{"compound": "largely disordered Hf3Ni on a-ZrO2, with 7 O/nm² at the interface", "method": "ML-DFT (r2SCAN)", "remark": "a learned potential made the glass; this method failed a lab check", "metal gate effective work function [eV]": 3.55}
{"compound": "largely disordered CuNb on a-Al2O3, with 7 O/nm² at the interface", "method": "ML-DFT (r2SCAN)", "remark": "a learned potential made the glass; this method failed a lab check", "metal gate effective work function [eV]": 4.77}